{"formula": "Ag₂AlGaS₄", "sg": "No. 82", "case": "interchange of one Al atom and one Ga atom, charge: 0", "xc": "ML-r2SCAN", "defect formation energy E_form of a closely spaced antisite pair [eV]": 0.09}
{"formula": "LaZnP₂", "sg": "No. 129", "case": "interchange of one Zn atom and one P atom, charge: 0", "xc": "ML-r2SCAN+rVV10", "defect formation energy E_form of a closely spaced antisite pair [eV]": 1.90}
{"formula": "antiperovskite Ni₃PdN", "case": "interchange of one Pd atom and one Ni atom, charge: 0", "xc": "ML-r2SCAN", "defect formation energy E_form of a closely spaced antisite pair [eV]": 0.67}
{"formula": "MgAlInTe₂Se₂", "sg": "No. 82", "case": "interchange of one In atom and one Al atom, charge: 0", "xc": "ML-r2SCAN+rVV10", "defect formation energy E_form of a closely spaced antisite pair [eV]": 0.12}